| Formula | Method | Remark | Young's modulus [GPa] |
|---|---|---|---|
| melt-quenched amorphous indium tantalum tungsten oxide (In0.65Ta0.2W0.15O1.925) | ML-r2SCAN+rVV10 | a learned potential made the glass | 92 |
| melt-quenched amorphous zinc indium silicon gallium oxide (Zn0.6In0.2Si0.13Ga0.07O1.265) | ML-r2SCAN+rVV10 | a learned potential made the glass | 93 |
| melt-quenched amorphous B-Ti-O (cation ratio B:Ti = 92:8) | ML-r2SCAN+rVV10 | a learned potential made the glass | 35.9 |
| melt-quenched amorphous silicon phosphorus boron oxide (Si0.65P0.19B0.16O2.015) | ML-r2SCAN+rVV10 | a learned potential made the glass | 55 |
| amorphous Si92Mg8 oxynitride with 64% N | ML-r2SCAN+rVV10 | a learned potential made the glass | 189 |
| amorphous Si92Sn8 oxynitride with 20% N | ML-r2SCAN+rVV10 | a learned potential made the glass | 95 |
| melt-quenched amorphous Si0.882N0.118:H (24 at.% H, 1.855 g/cm3) | ML-r2SCAN+rVV10 | a learned potential made the glass | 63 |
| melt-quenched amorphous Ge-S-Se (28 at.% S and 24 at.% Se, balance Ge) | ML-r2SCAN+rVV10 | a learned potential made the glass | 30.9 |
| amorphous Al46Hf35Ge19 oxide | ML-r2SCAN+rVV10 | a learned potential made the glass | 136 |
| melt-quenched amorphous Co-B-N-Zn (24 at.% B, 7 at.% N and 7 at.% Zn, balance Co, 2.937 g/cm3) | ML-r2SCAN+rVV10 | a learned potential made the glass | 318 |
| melt-quenched amorphous Si-Co-O (44 at.% Co and 6 at.% O, balance Si, 2.482 g/cm3) | ML-r2SCAN+rVV10 | a learned potential made the glass | 184 |
| amorphous Zn70In18W12 oxide | ML-r2SCAN+rVV10 | a learned potential made the glass | 88 |
| amorphous Nb69B21H10 at 3.063 g/cm³ | ML-r2SCAN+rVV10 | a learned potential made the glass | 286 |
| amorphous Ta43Ge31W26 oxide | ML-r2SCAN+rVV10 | a learned potential made the glass | 57 |
| melt-quenched amorphous titanium niobium silicon lanthanum oxide (Ti0.55Nb0.35Si0.07La0.03O2.16) | ML-r2SCAN+rVV10 | a learned potential made the glass | 95 |
| amorphous Co49Ge32W11In8 oxide | ML-r2SCAN+rVV10 | a learned potential made the glass | 69 |
| amorphous In70Ge21Sn9 oxide | ML-r2SCAN+rVV10 | a learned potential made the glass | 103 |
| a-Co-P-Zr (25 at.% P and 14 at.% Zr, balance Co) | ML-r²SCAN | a learned potential made the glass; the modulus is about 15% above a fully relaxed glass's | 167 |
| melt-quenched amorphous zinc germanium indium oxide (Zn0.68Ge0.17In0.15O1.245) | ML-r2SCAN+rVV10 | a learned potential made the glass | 90 |
| melt-quenched amorphous tin tungsten aluminum oxide (Sn0.62W0.23Al0.15O2.155) | ML-r2SCAN+rVV10 | a learned potential made the glass | 104 |
| amorphous B56Si25Y19 oxide | ML-r2SCAN+rVV10 | a learned potential made the glass | 60 |
| melt-quenched amorphous Al12.3Hf10.4Te9.3La5.2O57.2N5.7 | ML-r2SCAN+rVV10 | a learned potential made the glass | 99 |
| a-ZrW | ML-r²SCAN | a learned potential made the glass; the modulus is about 15% above a fully relaxed glass's | 105 |
| melt-quenched amorphous titanium aluminum oxide (Ti0.58Al0.42O1.79) | ML-r2SCAN+rVV10 | a learned potential made the glass | 140 |
| melt-quenched amorphous Si26.3Ba7.8B5.1O46.2N14.6 | ML-r2SCAN+rVV10 | a learned potential made the glass | 68 |
| a-Fe-Zr-B-Ni (35 at.% Zr, 9 at.% B and 5 at.% Ni, balance Fe) | ML-r²SCAN | a learned potential made the glass; the modulus is about 15% above a fully relaxed glass's | 104 |
| melt-quenched amorphous Ge-Te-Sb (37 at.% Te and 24 at.% Sb, balance Ge) | ML-r2SCAN+rVV10 | a learned potential made the glass | 31.9 |
| melt-quenched amorphous titanium niobium silicon aluminum oxide (Ti0.4Nb0.25Si0.22Al0.13O2.06) | ML-r2SCAN+rVV10 | a learned potential made the glass | 89 |
| a-Ti-Zr-B-Si (28 at.% Zr, 28 at.% B and 11 at.% Si, balance Ti) | ML-r²SCAN | a learned potential made the glass; the modulus is about 15% above a fully relaxed glass's | 149 |
| melt-quenched amorphous Se-Ag (19 at.% Ag, balance Se) | ML-r2SCAN+rVV10 | a learned potential made the glass | 22.0 |
| melt-quenched amorphous hafnium lutetium silicon oxide (Hf0.55Lu0.37Si0.08O1.815) | ML-r2SCAN+rVV10 | a learned potential made the glass | 131 |
| melt-quenched amorphous Sb-Ge (26 at.% Ge, balance Sb) | ML-r2SCAN+rVV10 | a learned potential made the glass | 36.4 |